Surrogate-model predictions for possibly hypothetical materials (not first-principles results).

CaVSi4O10 [P4/ncc] | ML-r2SCAN+U and HSE06 | high-frequency relative permittivity 2.58
Cr3MgO [Pm-3m] | ML-r2SCAN | bulk modulus B 108 GPa